# Properties predicted by machine learning for known or invented materials (not calculations)

## Cd₄S₂SeTe (space group #121)
ML-r²SCAN and r²SCAN+rVV10 results
high-frequency dielectric constant ε_∞: 6.35

## BiNi7Si3F13 (space group P-1)
ML-DFT-r2SCAN results
r2SCAN electronic dielectric constant: 5.40

## TlNdSe2 (space group R-3m)
ML-DFT-HSE06 results
high-frequency dielectric constant ε_∞: 7.25

## Ag₂AsO₃ (space group #34)
ML-DFT-HSE06 results
high-frequency dielectric constant ε_∞: 4.26

## CuGaTe₄Zn₂ (space group #82)
ML-DFT-r2SCAN results
high-frequency dielectric constant ε_∞: 9.6

## Fe₂Rb₄Se₅ (space group #2)
ML-r²SCAN+rVV10 and HSE06 results
high-frequency dielectric constant ε_∞: 4.39

## AgScO2 (space group R-3m)
ML-DFT-r2SCAN results
r2SCAN electronic dielectric constant: 5.30

## OsSb₄Si₄ (space group #1)
ML-DFT-r2SCAN results
r2SCAN electronic dielectric constant: 17.9